README: all listed values are machine-learned estimates of what the stated method would give and should not be cited as calculations or measurements. Some random noise has been added.

Modelling Li replacing Sn adjacent to Si replacing Sn in tetragonal SnO with ML-HSE, one finds that the binding energy (positive if bound) for neutral pair from neutral constituents is about 1.1 eV.
For the binding energy (positive if they attract) (between neutral defects) for the (O_Si + Mn_i) complex in diamond cubic silicon, the ML-HSE value is 2.5 eV.
Within the ML-HSE approximation, the binding energy (positive if they attract) (between neutral defects) for Mo on Si's site next to interstitial C in ZrSiO4 (I41/amd) takes the value 2.21 eV.
For the interface between Sb(0001) and Si-terminated W5Si3-structured W₅Si₃(110) containing 1.0e15 atoms/cm² of carbon (remark: not checked against measurements), the work of separation at the ML-r²SCAN level of theory is 0.1 J m⁻².
If ML-r²SCAN is used for the aluminum-on-Si substitution at the buried interface of Pt₃Pb-covered Si(001) (remark: an idealized interface), the resulting segregation energy (best interface site versus semiconductor bulk, negative values favour pile-up) is about -1.8 eV.
ML-HSE predicts the binding energy (positive if they attract) (between neutral defects) for a Cu–B defect pair (CuSi–BGe) in zinc-blende Si₀.₅Ge₀.₅ (an ordered alloy) to be 0.2 eV.
System: a monovacancy with two Ga and two In substituted in its first shell in diamond cubic Si; functional: ML-HSE; full dissociation energy (cost of separating the cluster into a vacancy and individual dopants, all neutral): 6.0 eV.
We consider interstitial chlorine at the Si(001) face beneath a layer of ZrW₂ (remark: an idealized interface), for which the ML-r²SCAN segregation energy (minimum dopant energy over interface sites minus its energy within the semiconductor) is -4.1 eV.
